Ge2S3Se (Cm) was studied in ML-r2SCAN meta-GGA, where its Eg (r2SCAN, no SOC) equals 1.9 eV.